Surrogate-model predictions

* baddeleyite (zirconia), (Na_i + K_i) complex: surrogate hybrid DFT (HSE06) binding energy of the complex (positive = bound) for neutral defects 0.54 eV
* alpha-quartz silica [No. 154], (Li_i + Cu_i) complex: surrogate hybrid DFT (HSE06) binding energy of the complex (positive = bound) for neutral defects 4.14 eV
* rutile titanium dioxide, (Mn_i + Be_Ti) complex: ML-hybrid DFT (HSE06) (remark: shallow levels aren't counted) Ec − ε(+1/0) 1.62 eV
* bromellite (beryllium oxide), (Co_i + V_O) complex: surrogate hybrid DFT (HSE06) binding energy of the complex (positive = bound) for neutral defects 2.45 eV
* hafnon (hafnium silicate), (Nb_Si + Cu_Si) complex: ML-estimated hybrid DFT (HSE06) binding energy of the complex (positive = bound) for neutral defects 3.83 eV
* ZnSe, substitutional Ca impurity at the Zn site paired with a substitutional K impurity at the Zn site: ML-estimated hybrid DFT (HSE06) (remark: shallow levels aren't counted) ε(0/-1) − Ev 0.2 eV
* 4H-silicon carbide, (F_C + As_C) complex: estimated hybrid DFT (HSE06) binding energy of the complex (positive = bound) for neutral defects 1.82 eV
* InP (indium phosphide), (Nb_In + Ca_In) complex: ML-hybrid DFT (HSE06) (remark: shallow levels aren't counted) Ec − ε(+1/0) 0.29 eV
* Si (silicon), (Fe_i + P_Si) complex: estimated hybrid DFT (HSE06) binding energy of the complex (positive = bound) for P_Si⁺¹ + Fe_i⁰ + e⁻ → (P_Si–Fe_i)⁰ 0.01 eV
* α-tin monoxide, (Te_O + N_O) complex: surrogate hybrid DFT (HSE06) binding energy of the complex (positive = bound) for N_O⁻¹ + Te_O⁰ + 3 h⁺ → (N_O–Te_O)⁺² 0.71 eV
* A-type lanthanum oxide, vanadium interstitial neighboring zinc on the lanthanum site: ML-hybrid DFT (HSE06) (remark: shallow levels aren't counted) ε(0/-1) − Ev 4.19 eV
* diamond (carbon), (Zn_C + Mg_C) complex: ML-estimated hybrid DFT (HSE06) binding energy of the complex (positive = bound) for Mg_C⁰ + Zn_C⁰ → (Mg_C–Zn_C)⁰ 6.73 eV
* m-hafnium oxide, (Be_Hf + Al_Hf) complex: ML-hybrid DFT (HSE06) (remark: shallow levels aren't counted) ε(-1/-3) − Ev 1.99 eV
* bixbyite yttrium oxide, nitrogen interstitial migration, singly negative: ML-estimated DFT (r2SCAN) migration barrier 1.58 eV
* ZnO (zinc oxide), (H_i + Ge_Zn) complex: ML-estimated hybrid DFT (HSE06) binding energy of the complex (positive = bound) for Ge_Zn⁺² + H_i⁺¹ → (Ge_Zn–H_i)⁺³ -0.97 eV
* GaN (gallium nitride), (V_Ga + Br_N) complex: surrogate hybrid DFT (HSE06) (remark: shallow levels aren't counted) Ec − ε(+2/+1) 2.69 eV